Estimates for ideal, clean interfaces

{"formula": "TiO2(100) (P42/mnm) on top of Cs2HgO2(101)", "xc": "ML-r2SCAN+rVV10", "work of separation [J/m²]": 0.3}
{"formula": "Fe3Si(110) on top of ScAs(100)", "xc": "ML-r2SCAN+rVV10", "work of separation [J/m²]": 2.27}